formula; symmetry; case; method; remark; result
cubic AgCu₄Sc(211) surface; #216; -; ML-RPBE; -; adsorption energy of atomic carbon at the GGA-RPBE level 2.62 eV
hexagonal Co₂K₄MoRh₆Ru; #194; -; ML-r2SCAN; -; formation energy per atom 0.19 eV atom⁻¹
pseudolyonsite (Cu₃O₈V₂); -; T = 300 K; ML-r²SCAN+U; -; monoisotopic lattice thermal conductivity 5.7 W/mK
GaAs(001)/Nb₃Au₂ interface; -; -; ML-r²SCAN with HSE06 band edges; this method failed a lab check; n-type SBH 0.62 eV